Output of a DFT surrogate for materials that may not exist (not first-principles results).

ML-r²SCAN predicts that As2CsOs4Si2Th (space group C2/m, No. 12) has a formation energy from the elements of -0.5 eV atom⁻¹.
ML-r²SCAN predicts that GeH2O6Te (space group P1, No. 1) has a predicted band-gap energy of 3.0 eV.